Estimates from a network trained on simulations for real and hypothetical materials (not calculations)

ML-r²SCAN run on K₂SiS₄ in C2/c, paired S-on-Si and Si-on-S antisites, charge: 0 finished: E_f (close antisite pair) = 3.7 eV
an ML model of the study of adsorption in HSE06 (starting from r2SCAN's structures) run on Ba2SiP2 in P21/c, (11-1) surface finished: CO adsorption energy (HSE06) = -0.6 eV
ML-r2SCAN with HSE06 band edges run on Ca₅SrO₆ in C2/m, O-site N, at the chemical potential limit most favorable to the defect (remark: further charges may be stable) finished: formation energy (EF = Eg/2) = 1.1 eV
ML-r²SCAN run on Ti5Ge3 on 3C-SiC(110) finished: areal energy density of the interface = 1.9 J m-2
ML-HSE06 run on dicesium chromate in Pnma, (100) slab, from the bulk band edges finished: ionization potential = 6.8 eV
ML-r2SCAN with HSE06 band edges run on Sr2CuGaO3S in P4/nmm, O vacancy, in the growth that favours it most (remark: further charges may be stable) finished: formation energy (EF = Eg/2) = 2.8 eV
ML-r2SCAN+rVV10 run on Mg2Si4Te4PS in Pc, (010) surface, from the bulk band edges finished: ionization potential = 5.2 eV
an ML model of the study of adsorption in HSE06+D4 (starting from r2SCAN's structures) run on titanium(IV) carbide in Fm3̄m, (100) slab finished: HSE06-D4 adsorption energy of OH = 0.1 eV
ML-r2SCAN+rVV10 run on bilayer NiPS₃ (remark: this method failed a lab check) finished: work of separation W_sep = 0.28 J m-2
an ML model of the study of a defect (r2SCAN, against HSE06's band edges) run on InGaP2 in P-4m2, Mg on In's site (remark: further charges may be stable) finished: mid-gap defect formation energy in the most favourable chemical-potential limit = 0.3 eV
ML-r2SCAN+rVV10 run on Ge₃₈Nb₈Te₅₄ glass (remark: a learned potential made the glass) finished: Young's modulus E = 28 GPa
ML-r2SCAN+rVV10 run on hexagonal CdS (112̄0) covered by cubic ZnAl₂O₄ (110) (remark: this method failed a lab check) finished: W_sep = 0.9 J m-2
ML-r²SCAN run on ReLa–amorphous SiO₂ interface (remark: a learned potential made the glass; this method failed a lab check) finished: Φm,eff = 3.0 eV
ML-r²SCAN run on barium tetragermanate-type BaSi₄O₉ in P321, absolute temperature 300 K finished: isotopically pure κph = 7 W m-1 K-1
ML-r2SCAN+rVV10 run on TaInZn₂O₆ in R3 finished: bulk modulus = 188 GPa
ML-r2SCAN+rVV10 run on B₀.₅₆La₀.₃Hf₀.₁₄O₁.₅₇ glass (remark: a learned potential made the glass) finished: energy of formation from the elements = -3.2 eV atom⁻¹
ML-r²SCAN run on TiTa–amorphous HfO₂ interface (remark: a learned potential made the glass) finished: unrelaxed interfacial separation energy per unit area = 3.8 J m-2
ML-HSE06, on the structure from r2SCAN run on GaGeTaO₆ in P4₂nm finished: electronic contribution to the relative permittivity at the HSE06 level = 4.3
ML-r²SCAN run on Hf₉B₁₂Bi₄ in P6̄2m finished: shear modulus G = 58 GPa
ML-r²SCAN run on YFe8P2 in C2/m, (111) surface finished: WF = 3.8 eV
ML-HSE06 run on CaHAsO4·H2O in Pbcn finished: clamped-ion dielectric permittivity ε(∞) = 2.5
ML-r²SCAN run on MoSc₆Sb₂ in P6̄2m finished: average linear thermal expansion coefficient at 300 K = 11 10⁻⁶/K
ML-r2SCAN+rVV10 run on Ba3Mg6Ag3Sb7As8 in P63mc (remark: without LO-TO splitting) finished: top zone-centre optical mode = 283 cm^-1
ML-r2SCAN with HSE06 band edges run on Hf₅Si₃ on top of Si (001) (remark: this method failed a lab check) finished: Schottky barrier height for electrons = 0.3 eV